{"compound": "trigonal SrMg₂B₃₀C₆N₂₄", "space_group": "P-3, no. 147", "system": "neutral nitrogen vacancy (V_N), μ_N at the N-rich limit", "method": "ML-r²SCAN", "formation energy [eV]": 7.17}